Estimates for ideal, clean interfaces

Li2CeP2(0001) covered by Nb5Te4(110) by ML-r2SCAN+rVV10 (remark: this method failed a lab check: work of separation) → work of separation 0.36 J/m²
ScPt3(110) covered by YbPd(110) by ML-r2SCAN+rVV10 → work of separation 3.56 J/m²
Au(111) on Hf-ended SrHfO3(010) (orthorhombic perovskite structure) by ML-r2SCAN+rVV10 (remark: this method failed a lab check: a work of adhesion's change between two substrates) → work of separation 1 J/m²
Mg2Si(110) covered by K2O(110) by ML-r2SCAN+rVV10 → work of separation 1.45 J/m²
tetragonal BaTiO3(110) covered by NaCl(110) by ML-r2SCAN+rVV10 → work of separation 0.94 J/m²
Ir(111) covered by Ti2AlN(0001) by ML-r2SCAN+rVV10 → work of separation 6.39 J/m²
Ag3PSe4(010) covered by Nb3S4(11-20) by ML-r2SCAN+rVV10 (remark: this method failed a lab check: work of separation) → work of separation 0.52 J/m²
I-42m V3S(110) on R-3m KPrO2(0001) by ML-r2SCAN+rVV10 (remark: this method failed a lab check: work of separation) → work of separation 0.54 J/m²
CuScS2(11-20) covered by Cu2ZnGeSe4(001) by ML-r2SCAN+rVV10 → work of separation 0.56 J/m²
Ti-terminated Mn5Si3-structured Ti5Si3(10−11) covered by CuPd(110) by ML-r2SCAN+rVV10 (remark: this method has passed no lab check, and failed one on pairs that react) → work of separation 4.06 J/m²
BeS(110) covered by Mo3Ge(110) by ML-r2SCAN+rVV10 (remark: this method failed a lab check: work of separation) → work of separation 1.77 J/m²
Fm-3m Ag(111) on Fm-3m Ar(110) by ML-r2SCAN+rVV10 (remark: this method failed a lab check: work of separation) → work of separation 0.17 J/m²
KCl(100) covered by Cu3Au(111) by ML-r2SCAN+rVV10 (remark: this method failed a lab check: work of separation) → work of separation 0.37 J/m²
Pt(100) covered by Ag(100) by ML-r2SCAN+rVV10 → work of separation 3.84 J/m²
Pm-3m Ti3InN(110) on P4132 Nb3Al2C(110) by ML-r2SCAN+rVV10 → work of separation 4.04 J/m²
SrTiO3(100) covered by TiTc(100) by ML-r2SCAN+rVV10 (remark: this method failed a lab check: work of separation) → work of separation 2.32 J/m²
B-type pentoxide-structured Nb2O5(111) covered by Mg(0001) by ML-r2SCAN+rVV10 (remark: this method failed a lab check: a work of adhesion's change between two substrates) → work of separation 1.47 J/m²
HfSiO4(101) covered by FeAl6(100) by ML-r2SCAN+rVV10 (remark: this method failed a lab check: work of separation) → work of separation 1.86 J/m²
GeF2(100) covered by Cu(100) by ML-r2SCAN+rVV10 (remark: this method failed a lab check: work of separation) → work of separation 0.7 J/m²
P63mc MoN(10-10) on Cmcm YGe3(010) by ML-r2SCAN+rVV10 → work of separation 2.74 J/m²
Fm-3m Al(100) on Fd-3m LaPt2(100) by ML-r2SCAN+rVV10 → work of separation 3.26 J/m²
RuAs2(010) covered by Ca2Al2O5(010) by ML-r2SCAN+rVV10 → work of separation 1.19 J/m²
P6/mmm NbAu2(11-20) on Pn-3m SiC2N4(110) by ML-r2SCAN+rVV10 (remark: this method failed a lab check: work of separation) → work of separation 0.81 J/m²
P4mm BaTiO3(100) on P63/mmc MnTe(10-10) by ML-r2SCAN+rVV10 → work of separation 0.53 J/m²
ZrH2(101) covered by FeCo(110) by ML-r2SCAN+rVV10 → work of separation 3.1 J/m²
R-3m PtCoO2(01-12) on Pm-3m NdHg(111) by ML-r2SCAN+rVV10 → work of separation 2.92 J/m²
Pm-3m NiAl(110) on P42/mnm MgH2(110) by ML-r2SCAN+rVV10 (remark: this method failed a lab check: work of separation) → work of separation 1.25 J/m²
Pm-3m YbIn(100) on P-3m1 Ho2O2Se(01-11) by ML-r2SCAN+rVV10 (remark: this method failed a lab check: work of separation) → work of separation 1.67 J/m²
NaTmS2(10-14) covered by BaSnO3(110) by ML-r2SCAN+rVV10 → work of separation 0.89 J/m²
InP(100) covered by hexagonal YSi2(10-10) by ML-r2SCAN+rVV10 (remark: this method failed a lab check: work of separation) → work of separation 1.95 J/m²
BaTe3(100) covered by LaH2(111) by ML-r2SCAN+rVV10 (remark: this method failed a lab check: work of separation) → work of separation 2.02 J/m²
RuB2(100) covered by Lu(0001) by ML-r2SCAN+rVV10 → work of separation 4.26 J/m²